Machine-learning estimates for materials that may not exist:

ML-DFT-PBEsol gives Rb12SiGeB8 (P3) a modulus of elasticity in shear of 4.55 GPa.

ML-r2SCAN+rVV10 gives magnesium beryllium hydride (MgBe2H6) (C2/c) an electron effective mass m* of 0.64 m_e.

ML-DFT (r2SCAN) predicts that the Ca–Zr exchange defect in CaZrO3 (calcium zirconate) (Pnma) (charge: 0) has an energy required to interchange two atoms on nearby lattice sites of 1.93 eV.

ML-r2SCAN+rVV10 gives non-crystalline Hf0.5Y0.32Zr0.18O1.249N0.394 (remark: a learned potential made the glass) an E_form of -3.25 eV atom⁻¹.